{"compound": "Al2O7SiSr2", "space_group": "P21", "method": "ML-DFT-r2SCAN", "mean electron mass [m_e]": 0.46}
{"compound": "Sc3Se6Y", "space_group": "P21/m", "system": "nickel-for-scandium substitution (NiSc)", "method": "ML-r²SCAN with HSE06 band edges", "remark": "further charges may be stable", "transition level above valence band (+1/0) [eV]": 0.12}